Machine-learning estimates, not calculations

ML-estimated r2SCAN+rVV10 run on cubic SrN2O6 (111) with a trigonal PtSe2 (0001) overlayer (remark: this method failed a lab check: work of separation) finished: interface separation energy = 0.21 J m⁻²
ML-estimated r2SCAN+rVV10 run on Ag (111) in contact with HfSiO4 (101) (remark: this method failed a lab check: a work of adhesion's change between two substrates) finished: work of interfacial separation per unit area = 0.94 J m⁻²
ML-estimated r2SCAN+rVV10 run on Cr(110) on HfGeO4(001) (scheelite structure) (remark: this method failed a lab check: a work of adhesion's change between two substrates) finished: work of interfacial separation per unit area = 2.53 J m⁻²
ML-estimated r2SCAN+rVV10 run on P-3m1 Co2AlSi2(0001) on Pm-3n Nb3Te(110) finished: interface separation energy = 4.54 J m⁻²
ML-estimated r2SCAN+rVV10 run on tetragonal ZnSnAs2 (110) with a cubic AgBr (100) overlayer finished: interface separation energy = 0.75 J m⁻²
ML-estimated r2SCAN+rVV10 run on I4/mmm Pt2Si(112) on P4/mmm Ba2Nb5O9(001) finished: interface separation energy = 1.68 J m⁻²
ML-estimated r2SCAN+rVV10 run on Au(001) on B-ended MgB2(0001) (aluminium diboride structure) (remark: this method has passed no lab check, and failed one on pairs that react) finished: work of interfacial separation per unit area = 2.88 J m⁻²
ML-estimated r2SCAN+rVV10 run on tetragonal ZrGeO4 (001) with a tetragonal In (101) overlayer (remark: this method failed a lab check: work of separation) finished: interface separation energy = 0.51 J m⁻²
ML-estimated r2SCAN+rVV10 run on rhombohedral ZnSnF6 (01-12) with a cubic Cu (111) overlayer (remark: this method failed a lab check: work of separation) finished: interface separation energy = 0.44 J m⁻²
ML-estimated r2SCAN+rVV10 run on I41/amd YSi2(101) on Fm-3m PtIn2(110) finished: interface separation energy = 1.82 J m⁻²
ML-estimated r2SCAN+rVV10 run on F-43m BN(100) on Pnna GeAsSe(001) finished: interface separation energy = 0.55 J m⁻²
ML-estimated r2SCAN+rVV10 run on rhombohedral BiFeO3 (11-20) with a cubic MgAg (110) overlayer (remark: this method failed a lab check: work of separation) finished: interface separation energy = 2.14 J m⁻²
ML-estimated r2SCAN+rVV10 run on Pb(111) on Ti-ended CaTiO3(010) (orthorhombic perovskite structure) (remark: this method failed a lab check: a work of adhesion's change between two substrates) finished: work of interfacial separation per unit area = 0.5 J m⁻²
ML-estimated r2SCAN+rVV10 run on hexagonal CrSb (10-10) with a rhombohedral Ni3C (01-12) overlayer finished: interface separation energy = 2.89 J m⁻²
ML-estimated r2SCAN+rVV10 run on Pmmn Cu3Sn(100) on P63/mmc K3Sb(0001) (remark: this method failed a lab check: work of separation) finished: interface separation energy = 0.77 J m⁻²
ML-estimated r2SCAN+rVV10 run on orthorhombic PbBr2 (001) with an orthorhombic FeP2 (010) overlayer finished: interface separation energy = 0.33 J m⁻²